Neither calculated nor measured, every value below is a machine-learned model's estimate of what the named method would find. Some random noise has been added.

For a system consisting of a single Se atom replacing Si at the boundary between SiGe(001) and a film of Ta (remark: an idealized interface), the surrogate r2SCAN interface segregation energy (lowest-energy interface site minus semiconductor bulk site) is about -2.4 eV.
Applied to the Bi-on-O substitution and an interstitial Co atom side by side in orthorhombic Si2N2O, surrogate HSE06 gives the neutral-pair binding energy (positive when the pair is more stable than its separate neutral parts) as 3.68 eV.
Entry for Nb(110) on YF3(010) (β-YF3 structure) with H impurities at 1.3e15 cm⁻² trapped beneath the film (remark: this method failed a lab check: a work of adhesion's change between two substrates): surrogate r2SCAN+rVV10 work of adhesion (energy per area to part the interface into relaxed surfaces, leaving the impurity where the energy is lower) = 0.57 J/m2.
With the surrogate HSE06 functional, the stepwise interstitial binding energy for the defect in silicon made by adding one Zn atom in an interstitial position to a complex of one vacancy and four Be on adjoining lattice sites (remark: all defects neutral) works out to 2.6 eV.
The surrogate r2SCAN value of the film-substrate work of separation (including relaxation, with the impurity remaining on the surface where it is more stable) for NiAl(110) on LaScO3(100) (orthorhombic perovskite structure) with 8.7 atoms of Ti per square nanometre trapped beneath the film (remark: not checked against measurements) is 1.8 J/m2.
The surrogate r2SCAN value of the dopant segregation energy (positive if the dopant prefers the semiconductor interior to every interface site) for an extra Cl atom between lattice sites at an interface site in the amorphous Hf0.7Ga0.3O1.85/SiGe3(001) stack (remark: an idealized interface; a learned potential made the glass) is about -3.42 eV.
For the bulk-to-interface transfer energy (dopant energy at the best interface site minus that in the semiconductor) of vanadium at an interstitial site at the Cu/Si(001) interface (remark: an idealized interface), surrogate r2SCAN yields -1.3 eV.
